Compound & Functional & Remark & Elastic modulus [GPa] \\
\hline
Ta0.46Nb0.39P0.15O2.5 glass & ML-r2SCAN+rVV10 & a learned potential made the glass & 72 \\